{"formula": "Sr3Ni2Sb4", "sg": "No. 12", "xc": "ML-r²SCAN+rVV10", "cohesive energy with spin-orbit coupling [eV/atom]": 3.71}
{"formula": "PdBa4", "sg": "P4/nbm", "xc": "ML-r²SCAN+rVV10", "reflectance (550 nm) [%]": 52.1}
{"formula": "CeRh2SiN", "sg": "No. 157", "xc": "ML-r²SCAN", "interband ε2 (1.5 eV)": 23.8}
{"formula": "IrNiZn2Al", "sg": "No. 44", "xc": "ML-r²SCAN", "wavelength (dip in reflectance) [nm]": 437}